Estimates, from a fitted model

# ML-estimated heat of formation [eV per atom]
PrCd3AgTe5, -0.72
BaNaNO4, -1.68
GdLu3B4O12, -3.39
CsAuBr4, -0.88
Pnma BiS0.87Se0.13I, -0.39
Zn2C, 0.15
CuSe2O7 (P2_1/c, No. 14), -0.76
Ba9TiBr12O5, -2.75
CaGeSe3 (R-3c, No. 167), -1.07
Sr22Pr3, -0.02
AsSn3BrO4, -1.39
Fe3Cu12Ge5S20, -0.46
SbCSF11, -1.92
Ir0.13Cr0.87O2 (P4_2/mnm, No. 136), -1.92
TiGeI4Br4, -0.76
GaAgGe2O6, -1.74
Ag0.9Ge0.1, 0.02
NiH6SO7, -1.24
SrTb3V3SeO15, -2.91
Ag2S5, -0.04
Sr1.6Ca0.4Fe0.97Te0.89O6, -2.38
Sn2Sb, -0.07
Re2P4O13, -2.09
InNi5O8, -1.26
PbWS4, -0.50
Na2IrC2N3, -0.27
GaSBr7, -0.50
LaO2, -3.27
Sb16S3, -0.09
OsAl3, -0.48
NbHg2, 0.05
MgIn2, -0.13